Machine-learning estimates, not calculations

estimated HSE06 run on anatase TiO2, vacancy of O next to interstitial Cl finished: pair binding energy at total charge +2 = 0.49 eV
estimated HSE06 run on monoclinic ZrO2, Nb occupying one Zr site as a nearest neighbour of a single O atom replacing Zr finished: defect-pair binding energy for Nb_Zr(+1) + O_Zr(0) → Nb_Zr–O_Zr(+1) = 0.36 eV